ML-r2SCAN with HSE06's shift gives amorphous La83Au17 oxide (remark: a learned potential made the glass; this method failed a lab check) an estimated Tauc gap of 3.84 eV.
ML-r2SCAN+rVV10 gives La₄N₂Se₃(10-1) [C2/m] an ionization energy of 4.54 eV.
ML-r2SCAN gives the (210) surface of RbZn2LaMg8Y8N16 [I4/m] a surface energy of 1.20 J/m².
ML-r2SCAN predicts that a neutral missing N atom (V_N) in Hf₄AgN₂ [Cmcm] (N-rich) has a formation energy of 4.25 eV.
ML-PBEsol gives NaCaTa₂Cr₂N₆ [Cmc2₁] an estimated band gap of 0.00 eV.
ML-r2SCAN predicts that a neutral Cu vacancy in Ra7CuTi8O24 [I4mm] (Cu-rich) has a formation energy of 2.52 eV.
ML-r2SCAN+rVV10 with HSE06 band edges gives barium hexafluorostannate (10-10) [R-3]/barium zincate (10-10) [P3₁21] a valence offset (film less substrate) of -4.33 eV.
ML-HSE06 with spin–orbit coupling gives the InAsP (50% P)/GaAsSb (62.5% Sb) interface, strained to GaAs (001) (remark: this method failed a lab check) an electron barrier from the first layer into the second of 0.55 eV.
ML-r2SCAN+rVV10 gives C₃₇H₂₈O₄ [I-4] an electron effective mass of 8.8 electron masses.
ML-r2SCAN gives a-Al₂O₃ with a Cr₃Ni overlayer (remark: a learned potential made the glass) a unrelaxed work of separation of 2.11 J/m².
ML-PBEsol+U predicts that Ba₇CaSnTeO₁₀ [P-4n2] has an electronic permittivity of 4.49.
ML-r2SCAN+rVV10 predicts that SrZn4S5 [P213] has an electron effective mass of 0.251 electron masses.
ML-HSE06 predicts that Rb₂₄Bi₇ReSb₁₆O₄₈ [Cm] has an estimated band gap of 1.63 eV.
ML-r2SCAN gives KCu₃PdF₉ [P2₁/c] (at T = 300 K) an isotopically pure lattice thermal conductivity of 1.29 W/(m K).
ML-r2SCAN predicts that Sr₂La₂Ti₅Ge₂Rh₅ [Pccm] has a plasma frequency of 2.19 eV.
an ML model of a dielectric-dependent hybrid with spin–orbit coupling predicts that the Sr₀.₅Pb₀.₅Zr₀.₇₅Hf₀.₂₅O₃/K₀.₅Ag₀.₅NbO₃ interface, strained to BaSnO₃ (001) (remark: this method failed a lab check) has an electron barrier from the first layer into the second of -2.10 eV.
ML-r2SCAN gives crystalline Hf3YN4 on amorphous HfSiO4 with 2 O/nm² between them (remark: a learned potential made the glass) a unrelaxed work of separation of 2.98 J/m².
ML-r2SCAN+rVV10 with HSE06 band edges predicts that silicon carbide (110) (zinc blende structure) with an iridium(001) overlayer has an electron barrier of 0.91 eV.
ML-r2SCAN+rVV10 with HSE06 band edges gives tribarium silicate (001) [I4/mcm]/silica(10-10) [P3₂21] a valence offset (film less substrate) of 3.98 eV.
ML-r2SCAN predicts that MgSiON glass (40.1 at.% Mg, 10.7 at.% Si, 24.6 at.% O and 24.6 at.% N) (remark: a learned potential made the glass) has a static dielectric constant of 10.5.
ML-r2SCAN+rVV10 predicts that a dilute Al dopant in Sb (antimony) [R-3m] has a heat of solution from its element of 0.34 eV.
ML-r2SCAN gives Ni and Nb on each other's sites in Nb3Al9Fe6Ni6Pd2 [R3m] (charge: 0) an energy to exchange two nearby atoms of 0.38 eV.
ML-HSE06 predicts that Ag₃Li₈CuAl₁₂O₂₄ [R-3m] has an estimated band gap of 3.28 eV.
ML-r2SCAN gives MgSn(LuO₃)₂ [R-3] (temperature: 300) a mean lattice thermal conductivity with one isotope of each element at 300 K by the Boltzmann equation in r2SCAN of 5.2 W/(m K).